compound  symmetry  case  functional  result
HoPt4B (holmium platinum boride)  #191  (10-11) facet  ML-RPBE  hydrogen adsorption energy calculated with the RPBE functional -0.51 eV
scandium trialuminide(0001) surface  #194  -  an ML model of the study of adsorption in HSE06+D4 (starting from r²SCAN's structures)  HSE06-D4 adsorption energy of CO -1.48 eV
Tm2Cr2O7 (thulium chromium oxide)  #227  (331) facet  ML-r2SCAN  energy of hydrogen adsorption with the regularized-restored SCAN (r²SCAN) functional -1.49 eV
HfZrInC (hafnium zirconium indium carbide)  #123  (001) facet  an ML model of the study of adsorption in HSE06+D4 (starting from r²SCAN's structures)  energy change on nitrogen adsorption using the HSE06 hybrid functional with Grimme's D4 dispersion -2.29 eV
Nb2Mo2O11 (niobium molybdenum oxide)  #166  (0001) facet  an ML model of the study of adsorption in HSE06+D4 (starting from r²SCAN's structures)  HSE06-D4 adsorption energy of OH 2.59 eV
CsCu2Sb (cesium copper antimonide)  #129  (110) facet  an ML model of the study of adsorption in HSE06+D4 (starting from r²SCAN's structures)  HSE06-D4 adsorption energy of CH3 0.88 eV
Y2Au5Ga3 intermetallic  #36  (100) facet  an ML model of the study of adsorption in HSE06 (starting from r²SCAN's structures)  E_ads of CO (HSE06) -0.80 eV
AgCo2O4 (silver cobalt oxide)  #227  (100) facet  ML-RPBE  oxygen adsorption energy calculated with the RPBE functional 2.34 eV
Ba2InGe3 (barium indium germanide)  #8  (010) facet  ML-RPBE  energy of adsorption of CO (GGA-RPBE) -0.34 eV
VNi14Si (vanadium nickel silicide)  #8  (010) facet  ML-r2SCAN  energy of hydrogen adsorption with the regularized-restored SCAN (r²SCAN) functional -0.86 eV
Be4ZnCu3Rh4 intermetallic  #51  (211) facet  an ML model of the study of adsorption in HSE06 (starting from r²SCAN's structures)  E_ads of OH (HSE06) -1.01 eV
BaSiBi2  P-1  (100) surface  ML-RPBE  chlorine adsorption energy calculated with the RPBE functional -1.29 eV
Hf2Ta3C4  P63/mmc  (0001) surface  an ML model of the study of adsorption in HSE06 (starting from r²SCAN's structures)  E_ads of CO (HSE06) -2.81 eV
La2Ti2Al intermetallic  #71  (001) facet  ML-RPBE  hydrogen adsorption energy calculated with the RPBE functional -0.59 eV
Zr3CaO (zirconium calcium oxide)  #63  (001) facet  ML-r2SCAN  energy of chlorine adsorption with the regularized-restored SCAN (r²SCAN) functional -3.27 eV
zinc carbodiimide(01-12) surface  #166  -  ML-RPBE  oxygen adsorption energy calculated with the RPBE functional 2.67 eV